# Output of a DFT surrogate

With ML-r²SCAN+rVV10, we obtain for In(101) on O-ended PdCoO2(0001) (delafossite structure) (remark: this method failed a lab check) an equilibrium contact angle of 0 deg.
With ML-r²SCAN+rVV10, we obtain for La(111) on a SrF2(110) (fluorite structure) substrate (remark: this method failed a lab check) an equilibrium contact angle of 98 deg.